At the ML-DFT (r2SCAN) level, Zr₇Ga₄Cu₂Au₂ [Cm] shows a second-order elastic constant C33 of 204 GPa.
At the ML-DFT (r2SCAN) level, La₃Pd₂PtSn₃ [P-62m] shows a second-order elastic constant C33 of 147 GPa.